Surrogate-model predictions

formula & functional & remark & work of separation (WoS) [J m⁻²] \\
\hline
cubic TaN(100)/hexagonal Sr(0001) & ML-estimated r2SCAN+rVV10 & - & 1.24 \\
tetragonal Zr5Te4(100)/tetragonal YSi2(001) & ML-estimated r2SCAN+rVV10 & - & 0.79 \\
tetragonal MoSi2(101)/trigonal CaMg2Bi2(0001) & ML-estimated r2SCAN+rVV10 & this method failed a lab check: work of separation & 1.46 \\
tetragonal ZrS(001)/cubic ZrO2(111) & ML-estimated r2SCAN+rVV10 & this method failed a lab check: work of separation & 0.71 \\
Cmcm TlI(010) on Pnma Ca2GeO4(010) & ML-estimated r2SCAN+rVV10 & - & 0.61 \\
cubic InP(110)/rhombohedral IrF3(10-14) & ML-estimated r2SCAN+rVV10 & - & 2.33 \\
Fm-3m Co2MnSn(110) on P213 FeSi(110) & ML-estimated r2SCAN+rVV10 & this method failed a lab check: work of separation & 3.94 \\
B2 TbZn(110)/cubic Fe(100) & ML-estimated r2SCAN+rVV10 & - & 3.25 \\